Properties predicted by machine learning for materials that may not exist (not first-principles results):

Formula; Theory; Remark; Predicted electronic gap counting tail states [eV]
amorphous 68.4GeO2-31.6Al2O3 (mol%); ML-HSE06; a learned potential made the glass; 4.8
amorphous 69.3SiO2-30.7Y2O3 (mol%); ML-r2SCAN; a learned potential made the glass; 4.7
amorphous 19.8Al2O3-40.7SiO2-31.1MgO-8.4TiO2 (mol%); ML-r2SCAN; a learned potential made the glass; 3.4
amorphous Si0.59Sc0.41O1.093N0.468; ML-r2SCAN; a learned potential made the glass; 3.2